Values estimated by a neural network for real and hypothetical materials (not first-principles results)

an ML model of a dielectric-dependent hybrid+SOC run on β-Ga1.5In0.5O3/β-Al1.25In0.25Ga0.5O3 heterojunction, pseudomorphic on β-Al1.25In0.5Ga0.25O3(001) (remark: this method failed a lab check) finished: barrier height for holes going from the first layer to the second layer = 0.33 eV
an ML model of a dielectric-dependent hybrid+SOC run on SrSnO3/La0.5Y0.5ScO3 on PrScO3(001) (remark: this method failed a lab check) finished: barrier height for holes going from the first layer to the second layer = -0.71 eV
an ML model of a dielectric-dependent hybrid+SOC run on YLu0.75Ga0.25O3/sodium antimonate heterojunction, pseudomorphic on YGa0.25Lu0.75O3(001) (remark: this method failed a lab check) finished: barrier height for holes going from the first layer to the second layer = 0.94 eV
an ML model of a dielectric-dependent hybrid+SOC run on strontium zirconate/Ba0.5Pb0.5Sn0.25Ti0.75O3 heterojunction, pseudomorphic on BaSnO3(001) (remark: this method failed a lab check) finished: barrier height for holes going from the first layer to the second layer = -0.95 eV
an ML model of a dielectric-dependent hybrid+SOC run on Sr0.5Ba0.5TiO3/potassium tantalate heterojunction, pseudomorphic on LaScO3(001) (remark: this method failed a lab check) finished: barrier height for holes going from the first layer to the second layer = 0.35 eV
an ML model of a dielectric-dependent hybrid+SOC run on β-Al0.5Ga1.5O3/β-In0.5Ga1.5O3 on β-AlGaO3(010) (remark: this method failed a lab check) finished: barrier height for holes going from the first layer to the second layer = -0.05 eV
an ML model of a dielectric-dependent hybrid+SOC run on NaTa0.25Sb0.75O3/NaSbO3 on SrTiO3(001) (remark: this method failed a lab check) finished: barrier height for holes going from the first layer to the second layer = 0.08 eV
an ML model of a dielectric-dependent hybrid+SOC run on LaSc0.25Al0.75O3/strontium stannate heterojunction, pseudomorphic on LSAT(001) (remark: this method failed a lab check) finished: barrier height for holes going from the first layer to the second layer = 0.74 eV
an ML model of a dielectric-dependent hybrid+SOC run on β-Ga2O3/β-AlGaO3 heterojunction, pseudomorphic on β-Al1.5In0.25Ga0.25O3(−201) (remark: this method failed a lab check) finished: barrier height for holes going from the first layer to the second layer = 0.20 eV
an ML model of a dielectric-dependent hybrid+SOC run on β-Ga1.25Al0.75O3/β-Al1.25In0.5Ga0.25O3 heterojunction, pseudomorphic on β-In0.25Ga1.75O3(010) (remark: this method failed a lab check) finished: barrier height for holes going from the first layer to the second layer = 0.20 eV
an ML model of a dielectric-dependent hybrid+SOC run on PbTiO3/LaScO3 on KTaO3(001) (remark: this method failed a lab check) finished: barrier height for holes going from the first layer to the second layer = 1.05 eV
an ML model of a dielectric-dependent hybrid+SOC run on Sr0.5Pb0.5Zr0.25Hf0.75O3/BaSn0.5Ge0.5O3 on LaGa0.25Sc0.75O3(001) (remark: this method failed a lab check) finished: barrier height for holes going from the first layer to the second layer = 1.05 eV
an ML model of a dielectric-dependent hybrid+SOC run on β-Ga1.75In0.25O3/β-Al0.25In0.25Ga1.5O3 heterojunction, pseudomorphic on β-AlIn0.5Ga0.5O3(−201) (remark: this method failed a lab check) finished: barrier height for holes going from the first layer to the second layer = 0.00 eV
an ML model of a dielectric-dependent hybrid+SOC run on potassium niobate/PbSn0.75Zr0.25O3 heterojunction, pseudomorphic on KTaO3(001) (remark: this method failed a lab check) finished: barrier height for holes going from the first layer to the second layer = -0.51 eV
an ML model of a dielectric-dependent hybrid+SOC run on strontium titanate/lead metastannate heterojunction, pseudomorphic on Ba0.5Pb0.5Ti0.25Ge0.75O3(001) (remark: this method failed a lab check) finished: barrier height for holes going from the first layer to the second layer = -0.28 eV
an ML model of a dielectric-dependent hybrid+SOC run on sodium tantalate/KNb0.75Ta0.25O3 heterojunction, pseudomorphic on KNbO3(001) (remark: this method failed a lab check) finished: barrier height for holes going from the first layer to the second layer = -0.13 eV